Approximate values from a learned model for possibly hypothetical materials.

When Lu4Al3InCl8O8 (R3) is calculated with ML-r2SCAN meta-GGA, the max. phononic bandgap width is 46 1/cm. When CsGa5Te8 (Immm) is calculated with ML-r2SCAN+rVV10 shifted to the HSE06 gap, the direct absorption coefficient at 589 nm is 6 per μm. When Ba5Ga6 (Cmmm) is calculated with ML-r2SCAN meta-GGA, the total magnetic moment per atom is 0.00 μB/atom. When BaCr2Nb2O11 (P1) is calculated with ML-HSE06, of the electrons alone, at long wavelengths, the optical anisotropy Δn is 0.14. We ran ML-r2SCAN meta-GGA on Ag2Sb4O11 (C2/m) and found that its total IR intensity is 11445 km/mol. When Ga6ThTe8 (P-3m1) is calculated with ML-HSE06 hybrid DFT, the electronic contribution to the polarizability is 80 Å³ per formula unit. When La3Ir2S2Ga4 (Immm) is calculated with ML-r2SCAN meta-GGA, the C66 is 51 GPa. When HfRuZn11 (C2/m) is calculated with ML-r2SCAN meta-GGA, the DOS at the Fermi level is 0.34 per eV per atom. When CrAg (Cmcm) is calculated with ML-r2SCAN meta-GGA, the mass per unit volume is 8.2 g/cc. When SO3 (P21/c) is calculated with ML-r2SCAN+rVV10 shifted to the HSE06 gap, the static index of refraction (electronic only) is 1.6. When HfTi3Nb4O16 (P-1) is calculated with ML-r2SCAN+U, the valence-band density-of-states effective mass is 6 m_0. When CdS6O16 (P1) is calculated with ML-r2SCAN+U and HSE06, the strongest IR peak position is 1094 1/cm.